ML-r2SCAN+rVV10 on a learned potential's paths gives Li migration by the vacancy mechanism in Li2Se (space group I41md) (charge: 2, path: the easiest) an E<sub>mig</sub> of 0.28 eV. ML-r2SCAN with HSE06 band edges gives Ni on Ge's site in Ag2ZnGeSe4 (space group I-4) (remark: further charges may be stable) a transition level ε(0/1-) measured from the VBM of 0.60 eV. ML-DFT (r2SCAN) predicts that Ni–Mo–B glass (71 at.% Ni, 7 at.% Mo and 22 at.% B) (remark: a learned potential made the glass; the modulus is about 15% above a fully relaxed glass's) has an E of 145 GPa. ML-DFT (r2SCAN) gives Al<sub>6</sub>KAsP<sub>4</sub>O<sub>21</sub> (space group No. 11) (remark: without LO-TO splitting) a top zone-centre optical mode of 1246 cm^-1. an ML model of the study of a defect (r2SCAN, against HSE06's band edges, with one trapped carrier's self-interaction removed) predicts that a Li atom occupying a Zn lattice site in InZn<sub>2</sub>PN<sub>4</sub> (space group No. 31) (remark: further charges may be stable) has a formation energy of the defect with the Fermi level at mid-gap, under growth conditions that favour it of 1.00 eV. ML-r2SCAN+rVV10 predicts that MnSI (space group No. 11) has a shear modulus of 14.2 GPa. ML-r2SCAN+U predicts that Fe<sub>3</sub>Nb<sub>2</sub>TaCa<sub>6</sub>O<sub>18</sub> (space group No. 1) has an electron band mass of 5.1 m_e. ML-r2SCAN+rVV10 predicts that the (010) surface of In3Sb2Te (space group Immm) has a work function φ of 4.37 eV. ML-HSEsol gives La2YTa2VO12 (space group C2/c) a static dielectric constant κ of 17.4. ML-DFT (r2SCAN) gives Ir<sub>2</sub>P deposited on InP(110) a specific interface energy γ<sub>i</sub> of 0.77 J/m^2. ML-r2SCAN with HSE06's shift predicts that tantalum niobium magnesium oxide glass (Nb/(Ta+Nb+Mg) = 0.09, Mg/(Ta+Nb+Mg) = 0.03) (remark: a learned potential made the glass; this method failed a lab check) has a predicted E<sub>Tauc</sub> of 4.54 eV. ML-r2SCAN+rVV10 with HSE06 band edges gives F-43m ScNiBi(110) on Fm-3m KCl(110), fit 3 a ΔE<sub>v</sub> (ScNiBi relative to KCl) of 5.62 eV.